To the reader: each result here is what a machine-learned model estimates the named functional would give, not a calculation or measurement. Some random noise has been added.

Note on an extra Ti atom between lattice sites adjacent to an interstitial Al atom in zinc-blende CdTe (remark: all defects neutral): pairwise binding energy with surrogate HSE06 is 1.1 eV.
Next is Au at an interstitial site and a single Re atom replacing Ti side by side in rutile TiO2, where surrogate HSE06 puts the defect-pair binding energy (all species neutral, positive for attraction) at 0.1 eV.
The surrogate HSE06 prediction for the binding energy (drop in energy from two distant neutral defects to one neutral pair) of a complex of Co occupying one Ga site and S at a site normally held by As at nearest-neighbour separation in In0.5Ga0.5As, with In and Ga in alternate (001) planes (the real alloy is mostly random) is 0.4 eV.
Applied to a pair of adjacent defects in La2O3 comprising a single Bi atom replacing La and Br at a site normally held by O (remark: all defects neutral), surrogate HSE06 gives the defect-defect binding energy as about -0.4 eV.
The binding energy that surrogate HSE06 assigns to hexagonal La2O3 containing one Zn atom in place of a host La atom and substitutional C on the O site as nearest neighbours (remark: all defects neutral) is 0.48 eV.
Based on surrogate HSE06, the binding energy (separated minus paired, all defects neutral) for the first-neighbour pair formed by the Ag interstitial and the Cu_i defect in 4H-SiC is estimated at 2.1 eV.
Entry for a single B interstitial as a nearest neighbour of one Sr atom in place of a host Ga atom in zinc-blende GaP: surrogate HSE06 pair dissociation energy (energy needed to split the neutral pair into isolated neutral defects) = 2.42 eV.
The entry for an extra Mo atom on the monolayer in the first coordination shell of Be occupying one W site in monolayer WS2 records the surrogate HSE06 defect binding energy (pair and separate parts all uncharged, positive means bound) as 5.50 eV.
The surrogate HSE06 data give the pairwise binding energy for the 1NN complex of the Be_Si substitutional defect with a vacant Si site in ZrSiO4 (remark: all defects neutral) as 0.1 eV.
For the nearest-neighbour pair of a single H atom replacing O and Cr substituting for Al in Al2O3 (R-3c), we find the surrogate HSE06 association energy (energy released on pairing, with all species neutral) to be 0.7 eV.
For rock-salt MgO with interstitial Na sitting right next to an interstitial N atom, the binding energy (energy released when two neutral defects form a neutral pair) at the surrogate HSE06 level of theory is 5.9 eV.
Note on a defect pair in SrTiO3 (I4/mcm) with La at a site normally held by Sr next to Mo on the Ti sublattice: neutral-pair binding energy (positive when the pair is more stable than its separate neutral parts) with surrogate HSE06 is about 2.3 eV.
The surrogate HSE06 data give the defect binding energy (pair and separate parts all uncharged, positive means bound) for one F atom in place of a host O atom adjacent to the Sr_Ge substitutional defect in rutile GeO2 as 4.2 eV.
Modelling the nearest-neighbour configuration of an empty O lattice site and an extra S atom between lattice sites in TiO2 (P42/mnm) with surrogate HSE06, one finds that the pair binding strength (energy by which the neutral pair lies below its separate neutral constituents) is about 4.09 eV.
Result for Co on the Sr sublattice immediately neighbouring the Mo_Ti substitutional defect in tetragonal SrTiO3, surrogate HSE06 level, neutral-pair binding energy: 2.8 eV.
